Machine-learning estimates for possibly hypothetical materials

ML-r²SCAN predicts that a (21-30)-oriented hexagonal Ba3 N1 P1 surface [P63/mmc, #194] (from the bulk band edges) has an ionization energy of 2.3 eV.
ML-r2SCAN, quasi-harmonic to first order gives tetragonal Al2 Au1 Ca2 Fe2 Sb5 [P4/nmm, #129] an average linear CTE at 300 K (r2SCAN) of 16 10⁻⁶/K.